# Surrogate-model predictions for real and hypothetical materials

According to ML-DFT (r2SCAN), LaNiPdGa (No. 164) has a L* value of 76.6. According to ML-DFT (r2SCAN), TbScSb (No. 129) has a N(EF) including spin-orbit coupling of 0.65 per eV per atom.